- Pnma CaTiO3(100) on Fm-3m TbN(100): ML-r2SCAN+rVV10 (remark: this method failed a lab check) work of interfacial separation 0.94 J/m²
- CrVO2(SeO3)2 (space group P21/c, No. 14): ML-r²SCAN hole effective mass 9.9 m0
- Ti4MnNb2Cr8Sn2 (space group P31m, No. 157): ML-r²SCAN plasma energy 2.14 eV
- Al0.53Si0.27Ca0.2Ox glass: ML-r2SCAN+rVV10 (remark: a learned potential made the glass) density (d) 2.81 g cm⁻³
- ML WSi2N4/ZrSiS interface: ML-r2SCAN+rVV10 with HSE06 band edges (remark: this method failed a lab check) Ec − EF at the interface 1.91 eV
- Ca2HfZn2Ga4P2N10 (space group P-1): ML-r²SCAN hole effective mass 1.31 m0
- strontium bismuth tantalum oxide (space group Cmc21, No. 36), strontium vacancy diffusion, ion charge: 2, path: the easiest: ML-HSE06 on a learned potential's paths Em 4.07 eV
- K2GeTeO6 (space group Imma): ML-r²SCAN shear elastic modulus 94 GPa
- ScIn15Te8S16 (space group Cm): ML-HSEsol formation energy -0.62 eV per atom
- Ag2HgSiSe3S (space group Cm, No. 8), nickel interstitial: an ML model of the study of a defect (r2SCAN+rVV10, against HSE06's band edges) (remark: further charges may be stable) defect formation energy for a midgap Fermi level, minimized over the allowed atomic chemical potentials 1.31 eV
- (01-15)-oriented SrCa3Pd8 surface (space group R3m, No. 160): ML-r²SCAN surface energy 1.18 J/m²
- monolayer ZrS2 on Bi(01-12): ML-r2SCAN+rVV10 unrelaxed interfacial cleavage energy 0.38 J/m²
- YTi2O6 (space group P321): ML-r²SCAN (remark: without LO-TO splitting) top zone-centre optical mode 747 1/cm
- CaTe (100) [Fm-3m] on SnF3 (100) [Fm-3m], coincidence cell 2: ML-r2SCAN+rVV10 with HSE06 band edges barrier height for holes going from CaTe to SnF3 2.89 eV
- Hf4Ge8O23 (space group P213, No. 198): ML-r²SCAN high-frequency dielectric constant 3.34
- (1 0 0)-oriented NaYBi2 surface (space group P4/nmm, No. 129): ML-r2SCAN+rVV10 work function 3.64 eV